GaAg5Sc6 (Cmmm, no. 65) | ML-DFT-r2SCAN | ρλ product along the best axis: 13.5 ×10⁻¹⁶ Ω m²
AuIn3Ce2La2 (I-4m2, no. 119) | ML-DFT-r2SCAN | ρλ product along the best axis: 31.9 ×10⁻¹⁶ Ω m²
Ca2ZrTa (P4/mmm, no. 123) | ML-DFT-r2SCAN | ρλ product along the best axis: 14.5 ×10⁻¹⁶ Ω m²
Hf8N5 (R-3m, no. 166) | ML-DFT-r2SCAN | ρλ product along the best axis: 18.1 ×10⁻¹⁶ Ω m²
Ga4Sc5Lu5Sr2 (Ibam, no. 72) | ML-DFT-r2SCAN | ρλ product along the best axis: 37.2 ×10⁻¹⁶ Ω m²
Al2Mg2Ba (P4/nmm, no. 129) | ML-DFT-r2SCAN | ρλ product along the best axis: 15.0 ×10⁻¹⁶ Ω m²
Hf2ZrZn2 (P4/mbm) | ML-DFT-r2SCAN | ρλ product along the best axis: 8.3 ×10⁻¹⁶ Ω m²
ZnNi2MoP3 (P21/m, no. 11) | ML-r2SCAN+rVV10 | ρλ product along the best axis: 17.5 ×10⁻¹⁶ Ω m²
Pt2Pd5Si (Pbam, no. 55) | ML-DFT-r2SCAN | ρλ product along the best axis: 10.6 ×10⁻¹⁶ Ω m²
Ru6ZrSc5 (Immm, no. 71) | ML-DFT-r2SCAN | ρλ product along the best axis: 7.8 ×10⁻¹⁶ Ω m²
Al2ZnCr (Cmcm, no. 63) | ML-DFT-r2SCAN | ρλ product along the best axis: 14.5 ×10⁻¹⁶ Ω m²
Al5ZnFe4 (P4/mmm, no. 123) | ML-DFT-r2SCAN | ρλ product along the best axis: 15.2 ×10⁻¹⁶ Ω m²
Y2Mg2S3 (R3m, no. 160) | ML-DFT-r2SCAN | ρλ product along the best axis: 29.8 ×10⁻¹⁶ Ω m²
Ga14Zn2Ca5Ba7 (P6/mmm, no. 191) | ML-DFT-r2SCAN | ρλ product along the best axis: 40.9 ×10⁻¹⁶ Ω m²
Pd2YSi3 (C2/m, no. 12) | ML-DFT-r2SCAN | ρλ product along the best axis: 13.7 ×10⁻¹⁶ Ω m²
TaTi2Nb3N6 (C2/m, no. 12) | ML-DFT-r2SCAN | ρλ product along the best axis: 6.54 ×10⁻¹⁶ Ω m²